Ga6LaAsSe3S9 in #62; ML-r2SCAN+rVV10; conduction-band effective mass: 0.94 m₀
Al2Ba3Se6 in #147; ML-r2SCAN+rVV10; conduction-band effective mass: 0.81 m₀
Zn2HgMg2Te5 in #119; ML-r2SCAN+rVV10; conduction-band effective mass: 0.137 m₀
BiPu7Sr2K14Sb8S33 in #4; ML-r2SCAN+rVV10; conduction-band effective mass: 18.8 m₀
Li3Sc4Al3Te12 in P-1; ML-r2SCAN+rVV10; conduction-band effective mass: 1.03 m₀
K2V3Ga2PO14 in Cmc21; ML-r2SCAN; conduction-band effective mass: 11.2 m₀
K3PbCl7 in P21/c; ML-r2SCAN+U+rVV10; conduction-band effective mass: 1.15 m₀
VTi2GaO8 in #8; ML-r2SCAN+rVV10; conduction-band effective mass: 2.51 m₀
C8H6N2O4 in #20; ML-r2SCAN; conduction-band effective mass: 4.5 m₀
Ca2SnSe4 in Pnma; ML-r2SCAN+rVV10; conduction-band effective mass: 0.80 m₀
ScAgSr2O4 in #123; ML-r2SCAN; conduction-band effective mass: 0.77 m₀
HfLiRbTeO6 in #146; ML-r2SCAN+rVV10; conduction-band effective mass: 0.65 m₀
RaSr2TeO6 in #14; ML-r2SCAN; conduction-band effective mass: 0.47 m₀
NaRbSiF6 in #5; ML-r2SCAN; conduction-band effective mass: 0.60 m₀
WZn2CaN4 in #31; ML-r2SCAN; conduction-band effective mass: 1.11 m₀
Sb4O4BrF3 in #2; ML-r2SCAN+rVV10; conduction-band effective mass: 1.06 m₀
In3PSO2 in #8; ML-r2SCAN+rVV10; conduction-band effective mass: 0.167 m₀
Ru6H8N2O4Se in P21/m; ML-r2SCAN+rVV10; conduction-band effective mass: 1.49 m₀
BiSb2BrO7 in #1; ML-r2SCAN+rVV10; conduction-band effective mass: 0.65 m₀
CdSnAsP5 in Ima2; ML-r2SCAN; conduction-band effective mass: 0.41 m₀
CdBi4S7 in #164; ML-r2SCAN+rVV10; conduction-band effective mass: 0.30 m₀
Li2SiSeS2 in Cmc21; ML-r2SCAN; conduction-band effective mass: 0.82 m₀
CrSbF4 in Pmn21; ML-r2SCAN+U; conduction-band effective mass: 1.74 m₀
IrPSe in #198; ML-r2SCAN; conduction-band effective mass: 0.71 m₀